Learned estimates of DFT results for real and hypothetical materials

According to ML-DFT (r2SCAN), a neutral In vacancy in Ti3In2C2 in P-3m1 (In-rich) has a defect formation enthalpy ΔHf of 1.26 eV.
According to ML-DFT (r2SCAN), a neutral vacant Gd site in Gd₄IrCd in F4̄3m (Gd-rich limit) has a defect formation enthalpy ΔHf of 1.93 eV.
At the ML-r2SCAN+rVV10 level, a neutral Tb vacancy in ScTbAl in P4/nmm (Tb-rich) shows a defect formation enthalpy ΔHf of 2.25 eV.
At the ML-DFT (r2SCAN) level, a neutral C vacancy in Zr3MoC4 in C2/m (C-rich) shows a defect formation enthalpy ΔHf of 0.36 eV.